Neural-network predictions for materials that may not exist (not first-principles results):

orthorhombic potassium thallium iodide (K2TlI3) [Immm] by ML-r2SCAN+rVV10 → distance to the next valence band 0.61 eV
trigonal potassium mercury calcium fluoride (K3HgCa2F9) [P-3m1] by ML-r2SCAN shifted to the HSE06 gap → Abbe number 71
VNiPd14 [P4/mmm] by ML-r²SCAN → highest plasma frequency 4.5 eV
orthorhombic calcium palladium antimonide (CaPd5Sb2) [Immm] by ML-r²SCAN → permittivity at 633 nm (ε2) 14
monoclinic Sr5N2S2 [C2/m] by ML-r2SCAN+rVV10 → vibrational free energy (50 K) 34 meV/atom
HfZn2/CdTe(001) by ML-r2SCAN with HSE06 band edges (remark: this method failed a lab check) → hole barrier 0.9 eV
monoclinic Si3Rh2Au3 [Cm] by ML-r²SCAN → reflectance (550 nm) 51 %
CaNi2O3 [P-3m1] by ML-r2SCAN+U → hole mass (in the ab plane) 2.2 m_e